Pm3Os2O10 (C2/m, #12); ML-r2SCAN (remark: 4f levels left out); predicted electronic band gap: 0.1 eV
Nb4Bi3Mo8S3N6 (P-6m2, #187); ML-r2SCAN; predicted electronic band gap: 0.0 eV
Sr3LiGdAs2Se2S6 (Cmcm, #63); ML-r2SCAN; predicted electronic band gap: 1.0 eV
RbBaP (Pnma, #62); ML-r2SCAN+rVV10; predicted electronic band gap: 1.4 eV
Y9Mn12Se24S8 (Pmm2); ML-PBEsol; predicted electronic band gap: 0.0 eV
C13H20BrNO2 (P-1, #2); ML-r2SCAN+rVV10; predicted electronic band gap: 3.7 eV
NaSn2SbSe6 (I-42d); ML-r2SCAN; predicted electronic band gap: 1.1 eV
ErPt6Sn6 (P6/mmm); ML-r2SCAN (remark: 4f levels left out); predicted electronic band gap: 0.0 eV
TaNb3N4O4 (P213); ML-r2SCAN+rVV10; predicted electronic band gap: 2.1 eV
Tl2UMoO6 (P1, #1); ML-r2SCAN+U; predicted electronic band gap: 1.2 eV
MnV(AsO4)2 (P1); ML-r2SCAN+U; predicted electronic band gap: 0.8 eV
Sn5Bi16AuSe6 (Cmcm); ML-r2SCAN+rVV10; predicted electronic band gap: 0.0 eV
VZrMnAl2C2 (R3m, #160); ML-r2SCAN; predicted electronic band gap: 0.0 eV
SrMg6Co3Te4S6 (P-43m, #215); ML-r2SCAN+rVV10; predicted electronic band gap: 1.0 eV
Ni4AlSi3 (R3); ML-r2SCAN; predicted electronic band gap: 0.0 eV
Zn3SO6 (R3, #146); ML-r2SCANh; predicted electronic band gap: 3.9 eV